Estimates, from a fitted model

# ML-estimated heat of formation [eV/atom]; ML-estimated bulk modulus B [gigapascals]; ML-estimated thermal conductivity κ [W/mK]
Ba3CdHg3Te7 | -1.00, 31.5, 0.34
RbAlBr4 | -1.69, 9.6, 0.49
Tm5Hg3 | -0.48, 67, 14
PrKTa2O7 | -3.19, 96, 1.7
FeSb (P63/mmc) | -0.08, 81, 7.3
P5Pb3 | -0.07, 41.7, 3.7
Li2S2 | -1.14, 31.8, 2.5
Cs2LiErCl6 | -2.50, 23.0, 0.73